Learned estimates of DFT results for materials that may not exist (not first-principles results):

ML-r2SCAN gives the (221) face of TaN (tantalum mononitride) (Pm3̄m) an electron work function of 4.0 eV.

ML-r2SCAN+rVV10 predicts that the (112) face of CoNi₆Zn (P4/mmm) has an electron work function of 5.0 eV.

ML-r2SCAN gives the (001) face of ScAl₂Co (P4/mmm) an electron work function of 3.2 eV.

ML-r2SCAN+rVV10 predicts that the (001) face of ScTe₃ (Cmcm) has an electron work function of 5.2 eV.

ML-r2SCAN predicts that the (110) surface of Fe3In (Pm-3m) has an electron work function of 4.2 eV.

ML-r2SCAN gives the (001) face of Hf₃ScN₂ (Cmcm) an electron work function of 3.6 eV.

ML-r2SCAN gives the (111) face of La₂Pd₆Cu (Fm3̄m) an electron work function of 3.7 eV.

ML-r2SCAN predicts that the (111) face of Mg₂Si₅Pt₆Rh₂ (Pn3̄) has an electron work function of 4.7 eV.